Estimated by a model fitted to DFT

4H-SiC, -1 state of K_C with a neighbouring V_C
functional: ML-estimated r2SCAN
diffusion barrier: 4.25 eV

bixbyite In2O3, Co_int in the 0 charge state
functional: surrogate r2SCAN
migration enthalpy: 0.72 eV

GaSb (F-43m), nickel migration by the vacancy mechanism, zinc-blende, on Ga's site, paired with a vacancy of Ga, charge +2
functional: estimated r2SCAN
migration enthalpy: 1.62 eV